Estimated by a model fitted to DFT

CuAu-I ordered InGaAs2, Ni on Ga's site next to Y on In's site, an ordered alloy
functional: ML-HSE06
binding energy for all-neutral constituents: -0.02 eV

MgO (space group Fm-3m), nearest-neighbor pair of a vacancy on the Mg site and Mn on the Mg site
functional: ML-predicted HSE06
binding energy (positive if they attract) (Fermi level at the valence band's top): 0.68 eV

monoclinic HfO2, Ag on the Hf sublattice paired with K at an interstitial site at nearest-neighbour distance
functional: surrogate HSE06
energy lowering upon pairing, Ag_Hf(-1) + K_i(+1) → Ag_Hf–K_i(0): 1.05 eV

hafnon, HfSiO4, substitutional Sc on the Hf site next to Be substituting for Hf
functional: surrogate HSE06
charge-neutral pair binding energy: 0.91 eV

4H-silicon carbide (space group P63mc, No. 186), pair made of a tellurium substitutional on carbon and vanadium in an interstitial position
functional: estimated HSE06
remark: shallow levels aren't counted
(3+/4+) charge transition level below the CBM: 2.49 eV

HfZrO4 (space group Pc), Sr_Zr substitutional defect adjacent to a single Cd atom replacing Zr, an ordered alloy
functional: surrogate HSE06
binding energy with pair and constituents neutral: 0.87 eV

rhombohedral LaAlO3 (space group R-3c), interstitial H paired with an extra, interstitial Mn atom
functional: surrogate HSE06
binding energy (positive if they attract) (H_i(+1) + Mn_i(+4) → H_i–Mn_i(+5)): -0.35 eV

wurtzite BeO, nearest-neighbor pair of Te substituting for O and a N atom occupying an O site
functional: ML-HSE06
neutral binding energy: 0.83 eV

Ta (space group Im-3m), N on Ta moving with a neighbouring V_Ta, bcc
functional: ML-predicted r2SCAN
migration barrier: 1.48 eV

α-Al2O3, Mo_Al-Cu_i complex
functional: surrogate HSE06
E_B (neutral): 2.82 eV

Cu2O, Co interstitial [+3], cuprite
functional: ML-r2SCAN
diffusion barrier: 0.91 eV

h-BN (space group P63/mmc), nearest-neighbour configuration of an extra Cl atom between lattice sites and a vacancy left by a missing B atom
functional: ML-HSE06
remark: shallow levels aren't counted
transition level above valence band (-1/-2): 4.48 eV

monoclinic Ga2O3, Cu_Ga-Cu_Ga pair
functional: ML-HSE06
energy gain upon Cu_Ga(-2) + Cu_Ga(-1) → Cu_Ga–Cu_Ga(-3): -0.33 eV

C (space group Fd-3m), nearest-neighbour pair of a single Pt atom replacing C and a single S atom replacing C
functional: ML-predicted HSE06
binding energy of the -1 complex: 3.85 eV

diamond cubic Si (space group Fd-3m), interstitial Co next to interstitial Na
functional: surrogate HSE06
binding energy (positive if they attract) (Co_i(0) + Na_i(+1) + e⁻ → Co_i–Na_i(0)): 0.23 eV

zinc-blende CdTe (space group F-43m), F_Te substitutional defect next to a single O interstitial
functional: surrogate HSE06
remark: shallow levels aren't counted
transition level below conduction band (+1/-1): 0.1 eV

anatase TiO2 (space group I41/amd), Hf on Ti's site next to Mg on Ti's site
functional: surrogate HSE06
remark: shallow levels aren't counted
+1/0 level, VBM-referenced: 0.8 eV

monoclinic ZrO2, complex of an As_O substitution and Sr substituting for Zr
functional: estimated HSE06
fixed-charge binding energy for As_O(+2) + Sr_Zr(-2) → As_O–Sr_Zr(0): 1.47 eV

litharge-type SnO, scandium atom occupying a tin site paired with a titanium atom occupying a tin site
functional: ML-estimated HSE06
remark: shallow levels aren't counted
ε(+1/-1) referenced to the valence band edge: 0.28 eV

zinc-blende ZnSe (space group F-43m), Mo_Zn substitutional defect in the first coordination shell of substitutional Li on the Zn site
functional: ML-predicted HSE06
Fermi-level-dependent binding energy at mid-gap: 0.45 eV

hexagonal La2O3 (space group P-3m1), nearest-neighbor pair of Sc at a La site and F on the O site
functional: ML-estimated HSE06
remark: shallow levels aren't counted
thermodynamic charge transition level (+1/0) from the valence band: 4.91 eV

quartz-type GeO2, O-site Te with an adjacent O vacancy carrying total charge 0
functional: ML-estimated r2SCAN
activation energy for migration: 3.72 eV

zinc-blende GaAs (space group F-43m), Mn_Ga substitutional defect and Nb at a site normally held by Ga on neighbouring sites
functional: ML-estimated HSE06
complex binding energy for total charge -1: 0.17 eV

YF3 (space group Pnma), N_F bound to a nearest-neighbour F vacancy with charge -1, orthorhombic
functional: ML-predicted r2SCAN
activation energy for migration: 0.88 eV